# Properties predicted by machine learning (not simulated directly)

Sr6Bi2AsN in P21/c
functional: ML-r2SCAN + SOC
spin-splitting coefficient α_VB: 0.000 eV Å

sodium actinium titanium oxide (NaAcTiO4) in P4/nmm, #129
functional: ML-HSE06
below-gap reflectance: 0.11

Ti7VC16O48 in P-1, #2
functional: ML-r2SCAN
K/G: 1.4

rubidium potassium gallium oxide (RbK4GaO4) in Pbca, #61
functional: ML-r2SCAN shifted to the HSE06 gap
estimated absorption edge offset above E_g: 0.20 eV

Cu3VTeSe3 in R3m
functional: ML-r2SCAN + SOC
magnitude of the conduction-band spin splitting: 0 meV

ScAlCoRh4Au in C222
functional: ML-r2SCAN
density of states at the Fermi energy: 0.45 per eV per atom

K3LuP2O8 in P-3, #147, neutral oxygen vacancy, under oxygen-rich conditions
functional: ML-r2SCAN
net moment change: 0.0 Bohr magnetons

IrTe6I3 in R-3c, #167
functional: ML-HSE06
birefringence δ: 0.75

barium magnesium nitride (BaMg2N2) in P-3m1, #164, magnesium-on-barium antisite defect, at the defect's most favorable μ limit
functional: ML-r2SCAN with HSE06 band edges
remark: further charges may be stable
E_f(q = -1, E_F = E_VBM): 3.8 eV

intermetallic Sc2ZrAl in P4/mmm, #123
functional: ML-r2SCAN
imaginary part of the dielectric constant due to interband transitions at 1 eV: 34

calcium scandium sulfide (Ca2ScS4) in Cmmm, #65
functional: ML-r2SCAN
imaginary part of the relative permittivity at 633 nm: 0

amorphous Ag84Zn9Si7 oxide
functional: ML-r2SCAN+rVV10
remark: a learned potential made the glass
mean number of nearest neighbours around a cation: 4.9

CdSb4Se7 in P-3m1
functional: ML-r2SCAN + SOC
conduction band spin splitting parameter α_c: 0.000 eV Å

intermetallic ScHfZnGa in P4mm, #99
functional: ML-r2SCAN
D(E_F) with spin-orbit interaction: 0.34 per eV per atom

intermetallic Ta5Al2Sn in Fmmm, #69
functional: ML-r2SCAN
imaginary part of the dielectric constant due to interband transitions at 3 eV: 17

intermetallic ScNi2Ga3 in P4/mmm, #123
functional: ML-r2SCAN
C13: 106 GPa